Approximate values from a learned model for real and hypothetical materials (not first-principles results).

Calculations on the (001) surface plane of calcium metaborate(I) with ML-r2SCAN meta-GGA yield an ionization potential (IP) of 6.39 eV.
With ML-r2SCAN meta-GGA, we obtain for AgRuTeO6 (P-31c) (300 K) a κ_L (isotopically pure) of 5.4 W m⁻¹ K⁻¹.
Calculations on Zr6Ti3MoN8 (P2_1) with ML-r2SCAN+rVV10 yield a B_0 of 251 GPa.
Calculations on Os2P2S (P2_1/c) with ML-r2SCAN+rVV10 yield a predicted bandgap energy of 0.00 eV.